These calculated values have been blurred a little, so none is exact

Crystal, System, Method, Remark, +1/0 ionization level above the VBM [eV]
monoclinic HfO2, substitutional Sc on the Hf site with a single Si atom replacing Hf as its nearest neighbour, approximate HSE06, the host may rearrange around Sc_Hf–Si_Hf(+1), 1.21